# A fitted model's guesses for known or invented materials

crystal; space group; theory; interband part of Im ε(ω) at a photon energy of 0.75 eV
SrPt₂Zn₉; I4₁/amd, tetragonal; ML-DFT (r2SCAN); 74